Estimated by a model fitted to DFT

* fcc Al(100) covered by C15 NdPt₂(100): surrogate r2SCAN+rVV10 W_sep 3.57 J m-2
* tetragonal Cu₂WS₄(001) covered by cubic Ir(110): surrogate r2SCAN+rVV10 (remark: this method failed a lab check: work of separation) W_sep 1.97 J m-2
* ferroelectric orthorhombic ZrO₂(100) covered by rock-salt LuN(100): surrogate r2SCAN+rVV10 W_sep 1.61 J m-2
* R-3m CuAlO2(01-12) on Pm-3m KZnF3(100): surrogate r2SCAN+rVV10 W_sep 1.49 J m-2